# Estimates from a network trained on simulations for materials that may not exist

[ML-r²SCAN+U] Mn1 O2 P1 (No. 88): net magnetic moment = 0.000 μB/atom
[ML-GGA-PBEsol] Cd3 Na1 Se4 (No. 121): net magnetic moment = 0.000 μB/atom
[ML-r²SCAN+rVV10] CuGa2AsS2 (I-4m2): net magnetic moment = 0.000 μB/atom
[ML-r²SCAN] Cu1 Pd1 Pt2 (No. 65): net magnetic moment = 0.000 μB/atom
[ML-r²SCAN+rVV10] C2 O5 Sn1 (No. 1): net magnetic moment = 0.000 μB/atom
[ML-GGA-PBEsol] SeNiGe (Pnma): net magnetic moment = 0.000 μB/atom
[ML-r²SCAN] LaTiAlZnSi (P1): net magnetic moment = 0.001 μB/atom
[ML-HSE06+D3] P1 Sr1 (No. 189): net magnetic moment = 0.000 μB/atom